Machine-learning estimates, not calculations

Formula & Space group & System & Method & Result \\
\hline
zincblende SiGe & F-43m & V_Ge-Mn_i associate, an ordered alloy & ML-predicted hybrid DFT (HSE06) & association energy for neutral defects (positive means attraction) 2.93 eV \\
quartz (SiO2) & P3221 & F_O-Te_O associate & estimated hybrid DFT (HSE06) & association energy for Fermi level in the middle of the gap (positive means attraction) 0.95 eV \\
cubic In2O3 & - & Ge_In-Cl_i associate & ML-predicted hybrid DFT (HSE06) & association energy for Fermi level in the middle of the gap (positive means attraction) -0.14 eV \\
diamond (C) & - & Au_C-N_i associate & ML-estimated hybrid DFT (HSE06) & association energy for Au_C^{-1} + N_i^{-1} → (Au_C-N_i)^{-2} (positive means attraction) 2.34 eV \\
rutile GeO2 & - & As_Ge-Na_i associate & ML-hybrid DFT (HSE06) & association energy for As_Ge^{+1} + Na_i^{+1} → (As_Ge-Na_i)^{+2} (positive means attraction) -0.3 eV \\
4H-SiC & P63mc & Ga_C-Se_Si associate & ML-predicted hybrid DFT (HSE06) & association energy for Ga_C^{-1} + Se_Si^{+2} → (Ga_C-Se_Si)^{+1} (positive means attraction) 2.09 eV \\
β-Ga2O3 & C2/m & C_Ga-F_i associate & ML-predicted hybrid DFT (HSE06) & association energy for neutral defects (positive means attraction) 3.95 eV \\
HfO2 & Pca21 & Re on Hf's site next to Se on O's site & ML-predicted hybrid DFT (HSE06) & association energy for Fermi level in the middle of the gap (positive means attraction) 0.7 eV \\
α-Al2O3 & - & As_Al-Mg_Al associate & estimated hybrid DFT (HSE06) & association energy for Fermi level in the middle of the gap (positive means attraction) 0.58 eV \\
m-ZrO2 & - & Hf_Zr-Mn_i associate & ML-estimated hybrid DFT (HSE06) & association energy for Fermi level in the middle of the gap (positive means attraction) 0.05 eV \\
β-Si3N4 & - & Cd_Si-Ti_Si associate & ML-estimated hybrid DFT (HSE06) & association energy for Cd_Si^{-2} + Ti_Si^{-1} → (Cd_Si-Ti_Si)^{-3} (positive means attraction) -1.03 eV \\
wurtzite GaN & P63mc & Ag_Ga-S_N associate & estimated hybrid DFT (HSE06) & association energy for neutral defects (positive means attraction) 3.26 eV \\
w-AlN & - & C_Al-Zr_Al associate & surrogate hybrid DFT (HSE06) & association energy for C_Al^{-1} + Zr_Al^{+1} → (C_Al-Zr_Al)^{0} (positive means attraction) 1.79 eV \\
CuAu-type InGaAs2 & - & Si_In-C_i associate, an ordered alloy & ML-predicted hybrid DFT (HSE06) & association energy for Si_In^{+1} + C_i^{0} → (Si_In-C_i)^{+1} (positive means attraction) 0.67 eV \\
A-type La2O3 & - & K_La-Lu_La associate & estimated hybrid DFT (HSE06) & association energy for Fermi level in the middle of the gap (positive means attraction) 0.16 eV \\
hafnon (HfSiO4) & - & F_O-Mg_Si associate & estimated hybrid DFT (HSE06) & association energy for F_O^{+1} + Mg_Si^{0} → (F_O-Mg_Si)^{+1} (positive means attraction) 1.3 eV \\